Neural-network predictions for possibly hypothetical materials (not calculations):

ML-r2SCAN+rVV10 run on Sr₂Ca₂As₂O (I4/mmm, #139), at 300 K finished: κL (isotopically pure) = 4.6 W/m-K
ML-r2SCAN meta-GGA run on WSeS (P6̄m2, #187) finished: average lattice thermal conductivity κL at room temperature without isotope scattering (Boltzmann transport equation, r2SCAN) = 85 W/m-K
ML-r2SCAN meta-GGA run on CuPIn2Se4 (Fmm2), at 300 K finished: κL (isotopically pure) = 1.26 W/m-K
ML-r2SCAN meta-GGA run on K2MgTiSi16S35 (Fddd) finished: average lattice thermal conductivity κL at room temperature without isotope scattering (Boltzmann transport equation, r2SCAN) = 0.83 W/m-K
ML-r2SCAN+rVV10 run on RbSmO₂ (R3̄m, #166), at 300 K finished: κL (isotopically pure) = 7.1 W/m-K
ML-r2SCAN meta-GGA run on MgAl2SiN4 (Pmn21), temperature: 300 finished: average lattice thermal conductivity κL at room temperature without isotope scattering (Boltzmann transport equation, r2SCAN) = 109 W/m-K
ML-r2SCAN meta-GGA run on Sr₂Zr₃O₈ (C2/m, #12) finished: average lattice thermal conductivity κL at room temperature without isotope scattering (Boltzmann transport equation, r2SCAN) = 6.2 W/m-K
ML-r2SCAN meta-GGA run on Y₂O₂(O₂) (C2/m, #12) finished: average lattice thermal conductivity κL at room temperature without isotope scattering (Boltzmann transport equation, r2SCAN) = 17.4 W/m-K
ML-r2SCAN meta-GGA run on YLuP₂O₈ (P1̄, #2) finished: average lattice thermal conductivity κL at room temperature without isotope scattering (Boltzmann transport equation, r2SCAN) = 3.3 W/m-K
ML-r2SCAN meta-GGA run on CdLa₂ZnTe₅ (I4/mcm, #140), temperature: 300 finished: average lattice thermal conductivity κL at room temperature without isotope scattering (Boltzmann transport equation, r2SCAN) = 0.65 W/m-K
ML-r2SCAN meta-GGA run on ordered Cs₁.₅K₀.₅HfO₃ (Pmc2₁, #26), at 300 K finished: κL (isotopically pure) = 0.85 W/m-K
ML-r2SCAN meta-GGA run on ordered MgSi₁.₅Sn₀.₅Se₅ (P1, #1) finished: average lattice thermal conductivity κL at room temperature without isotope scattering (Boltzmann transport equation, r2SCAN) = 1.93 W/m-K
ML-r2SCAN meta-GGA run on Rb2GeO3 (Cmc21) finished: average lattice thermal conductivity κL at room temperature without isotope scattering (Boltzmann transport equation, r2SCAN) = 1.21 W/m-K
ML-r2SCAN meta-GGA run on NaLiGeTe₃ (P2₁/c, #14), at 300 K finished: κL (isotopically pure) = 0.47 W/m-K
ML-r2SCAN+U+rVV10 run on BaMnBr₄ (I4₁/amd, #141), at 300 K finished: κL (isotopically pure) = 0.77 W/m-K
ML-r2SCAN meta-GGA run on Ba(IO₃)₂ (C2/c, #15), at 300 K finished: κL (isotopically pure) = 1.27 W/m-K
ML-r2SCAN meta-GGA run on PdB₂S₄O₁₆ (P1̄, #2), at 300 K finished: κL (isotopically pure) = 2.30 W/m-K
ML-r2SCAN meta-GGA run on CaFe2O4-type SrSm₂O₄, at 300 K finished: κL (isotopically pure) = 2.68 W/m-K
ML-r2SCAN meta-GGA run on SrMgPF (P4/nmm), at 300 K finished: κL (isotopically pure) = 6.0 W/m-K
ML-r2SCAN+rVV10 run on ordered V₃Sb₀.₂P₁₂.₈ (C2, #5), at 300 K finished: κL (isotopically pure) = 8.9 W/m-K
ML-r2SCAN meta-GGA run on K₃ScSb₂ (Ibam, #72), temperature: 300 finished: average lattice thermal conductivity κL at room temperature without isotope scattering (Boltzmann transport equation, r2SCAN) = 0.84 W/m-K
ML-r2SCAN+rVV10 run on Ca₈AlSn₂Sb₈P (P1, #1), at 300 K finished: κL (isotopically pure) = 1.06 W/m-K
ML-r2SCAN meta-GGA run on Y₃Al₅O₁₂ (Ia3̄d, #230), at 300 K finished: κL (isotopically pure) = 10.4 W/m-K
ML-r2SCAN meta-GGA run on Sr2RhTaO6 (I4/m), at 300 K finished: κL (isotopically pure) = 4.3 W/m-K
ML-r2SCAN meta-GGA run on Li₃Sb (P6₃/mmc, #194), at 300 K finished: κL (isotopically pure) = 2.87 W/m-K
ML-r2SCAN+rVV10 run on LaIBrF (Cmc21), temperature: 300 finished: average lattice thermal conductivity κL at room temperature without isotope scattering (Boltzmann transport equation, r2SCAN) = 2.05 W/m-K
ML-r2SCAN meta-GGA run on TiRuZn₄ (F4̄3m, #216), temperature: 300 finished: average lattice thermal conductivity κL at room temperature without isotope scattering (Boltzmann transport equation, r2SCAN) = 8.0 W/m-K
ML-r2SCAN+rVV10 run on CsSiAsTe (P1̄, #2), at 300 K finished: κL (isotopically pure) = 0.52 W/m-K
ML-r2SCAN meta-GGA run on ZnGa₂O₄ (I4̄2d, #122), temperature: 300 finished: average lattice thermal conductivity κL at room temperature without isotope scattering (Boltzmann transport equation, r2SCAN) = 17.7 W/m-K
ML-r2SCAN meta-GGA run on Ag₄Sc₂O₅ (Pnna, #52), at 300 K finished: κL (isotopically pure) = 2.27 W/m-K
ML-r2SCAN+rVV10 run on ordered Mg₀.₅Cd₀.₅SnAs₂ (I4̄, #82), at 300 K finished: κL (isotopically pure) = 8.3 W/m-K
ML-r2SCAN meta-GGA run on FrLuTe₂O₈ (P2/c, #13), at 300 K finished: κL (isotopically pure) = 2.67 W/m-K